None of the values below was calculated or measured; each is a machine-learned estimate of what the named method would yield. Some random noise has been added.

ML-predicted HSE06 puts the binding energy for neutral pair from neutral constituents (energy cost of separating the pair) for a magnesium–nickel defect pair (Mg(Be)–Ni(i)) in wurtzite BeO (P63mc, No. 186) at about 1.18 eV.
If you need the pairwise binding energy for silver on the Te sublattice and sodium on the Te sublattice in adjacent positions in the 1L-MoTe2 lattice (remark: all defects neutral), ML-predicted HSE06 gives 0.38 eV.
The ML-predicted r²SCAN data give the interfacial dopant segregation energy for interstitial sodium at the Si(110) face beneath a layer of HfGa3 (remark: an idealized interface) as -1.4 eV.
System: Co(0001) on La2O3(0001) (A-type sesquioxide structure) with a sheet density of 1.0e15 nitrogen atoms per cm² where the two meet (remark: this method failed a lab check: a work of adhesion's change between two substrates); functional: ML-predicted r²SCAN+rVV10; separation energy per unit area (after relaxation, impurity kept on the side that minimizes the energy): 0.6 J/m^2.
Turning to phosphorus on a host lattice site placed at the PdGa (relaxed from COD 8103055)-on-Si(110) interface (remark: an idealized interface), the ML-predicted r²SCAN dopant segregation energy (best interface site relative to the semiconductor interior, negative if the interface is preferred) amounts to -1.1 eV.
With the ML-predicted r²SCAN+rVV10 functional, the work of adhesion (energy per area to part the interface into relaxed surfaces, leaving the impurity where the energy is lower) for Ru(0001) on RuO2(101) (rutile structure) with chromium at 8.2 atoms per nm² between them (remark: this method has passed no lab check, and failed one on pairs that react) works out to 3.4 J/m^2.
For the interstitial-to-cluster binding energy for Si containing a single hafnium interstitial attached to the dopant-decorated vacancy SV (remark: all defects neutral), the ML-predicted HSE06 value is about 3.3 eV.
Modelling Cu on Ge's site next to interstitial Cr in diamond-cubic Ge (Fd-3m) with ML-predicted HSE06, one finds that the binding energy of the complex for neutral defects (> 0 is attractive) is 2.18 eV.
The dopant segregation energy (best interface site relative to the semiconductor interior, negative if the interface is preferred) that ML-predicted r²SCAN assigns to the Mg_Si substitutional defect at the junction of IrO2 and Si(110) (remark: an idealized interface) is about -5.8 eV.
For a gold substitutional on germanium paired with a selenium substitutional on germanium (Au_{Ge}–Se_{Ge}) in zinc blende SiGe (No. 216, compositionally ordered alloy), we find the ML-predicted HSE06 binding energy of the complex for neutral defects (isolated defects minus complex) to be about 0.99 eV.
With the ML-predicted HSE06 functional, the pair binding energy for neutral defects (> 0 is attractive) for a nitrogen–indium defect pair (N_i–In_Si) in diamond cubic elemental silicon works out to 0.8 eV.
For TiN(001) on TiO2-terminated SrTiO3(001) (cubic perovskite structure) with an amount of oxygen equivalent to 1/3 ML trapped beneath the film (remark: this method failed a lab check: a work of adhesion's change between two substrates), the ML-predicted r²SCAN+rVV10 interfacial work of separation is 1.1 J/m^2.
The sequential binding energy (energy with which the preformed neutral cluster holds one further neutral interstitial) that ML-predicted HSE06 assigns to the complex formed when carbon at an interstitial site joins a complex of one vacancy and three S on adjoining lattice sites in diamond-cubic Ge (Fd-3m) is 1.6 eV.
Question: For substitutional bismuth on the S site and phosphorus substituting for Mo side by side in 1L-MoS2, what is the neutral complex binding energy in ML-predicted HSE06? Answer: 1.7 eV.
